Estimates for ideal, clean interfaces

With surrogate r2SCAN+rVV10, we obtain for P4/mmm TiAl(001) on P6/mmm TaB2(10-12) a work of separation of 5.55 J/m². Calculations on P63/mmc Pt2Si3(0001) on Cmcm Zr3AlN(001) with surrogate r2SCAN+rVV10 yield a work of separation of 3.29 J/m².